Surrogate-model predictions for known or invented materials (not first-principles results):

formula  space group  functional  remark  result
CsHgBr2Cl  P4/mmm  ML-HSE06 hybrid DFT  -  predicted band-gap energy 0.13 eV
cubic ThN (111)/tetragonal MoO2 (001) stack  -  ML-r2SCAN+rVV10  this method failed a lab check  separation work 4.04 J m⁻²